# Approximate values from a learned model for possibly hypothetical materials

1. Ca27Mn4SnO32 [P-1]: ML-r²SCAN+U and HSE06 ε(0) 16.0
2. AlN3O9 [C222_1], (010) face, from the bulk band edges: ML-r²SCAN ionization energy 8.92 eV
3. Ca4P2O [Pbca], (211) face: ML-r²SCAN+rVV10 surface energy σ 1.01 J/m²
4. Si0.03125Ge0.875Sn0.09375/Si0.125Ge0.84375Sn0.03125 on Si(001): ML-HSE06 + SOC (remark: this method failed a lab check) conduction-band edge of Si0.125Ge0.84375Sn0.03125 above that of Si0.03125Ge0.875Sn0.09375 0.01 eV
5. TcTeS4O16 [Cm], N on S's site: ML-HSE (remark: further charges may be stable) (0/-) thermodynamic transition level above the valence band edge 1.55 eV
6. Gd2SbCrO6 [R-3]: ML-r²SCAN+U and HSE06 ε(0) 27.1
7. amorphous Si39Al37Sr24 oxide: ML-r²SCAN (remark: a learned potential made the glass) E_form -3.14 eV atom⁻¹
8. Li6MgTe4 [Cmcm], (100) surface: ML-r²SCAN+rVV10 ionization energy 5.28 eV
9. LaBiSnO6 [P-31c]: ML-r²SCAN CBM effective mass 0.57 m_e
10. Na3LiPt2O6 [C2/m]: ML-r²SCAN CBM effective mass 1.80 m_e
11. Y3Cu2Ga4 [C2/m]: ML-r²SCAN ΔE_f -0.64 eV atom⁻¹
12. monolayer Bi2Se3 on Cu(111): ML-r²SCAN+rVV10 work of separation without relaxation 1.09 J/m²
13. HfTe8Cl6 [P-1]: ML-HSE estimated band gap E_g 1.54 eV
14. ScN [Fm-3m], Mg on Sc's site: ML-DD-RSH-CAM (remark: further charges may be stable) (0/-) thermodynamic transition level above the valence band edge 0.00 eV
15. In6Hg2GeSe11 [R3m], (11-20) face: ML-r²SCAN surface energy σ 0.27 J/m²
16. cubic Y3Al5O12(110)/tetragonal Ba2PbO4(001) interface: ML-r²SCAN+rVV10 (remark: this method failed a lab check) ideal work of separation (W_sep) 1.88 J/m²
17. Na2Zr7N10 [P21/m], N on Zr's site: ML-HSE (remark: further charges may be stable) (+/0) thermodynamic transition level above the valence band edge 0.95 eV
18. LaTiF7 [P2_1/c]: ML-r²SCAN ΔE_f -3.92 eV atom⁻¹
19. 45.1SnO2-32.9ZnO-13.4In2O3-8.5La2O3 glass (mol%): ML-r²SCAN+rVV10 (remark: a learned potential made the glass) dens. 6.44 g cm⁻³
20. Nb2Co3Sn [P6_3/mmc], (10-13) face: ML-r²SCAN+rVV10 work function φ 4.21 eV
21. hexagonal Zr2InN(0001)/cubic LaSn3(100) interface, coincidence cell 3: ML-r²SCAN+rVV10 (remark: this method failed a lab check) ideal work of separation (W_sep) 3.18 J/m²
22. Ni2SnSb [Pmma], (012) face: ML-r²SCAN+rVV10 work function φ 4.60 eV
23. amorphous Ag65Si18Se17: ML-r²SCAN+rVV10 (remark: a learned potential made the glass) E_form 0.07 eV atom⁻¹
24. KNbTlSbTe6 [C2/c]: ML-G0W0 with spin-orbit coupling estimated band gap E_g 0.68 eV